ML estimates for materials that may not exist (not first-principles results):

compound	symmetry	case	functional	IP [eV]
BiNbO4	C2	(13-1) facet, from the bulk band edges	ML-hybrid DFT (HSE06)	7.98
Sr2MnSiO6	P21	(001) facet, from the bulk band edges	ML-hybrid DFT (HSE06)	6.16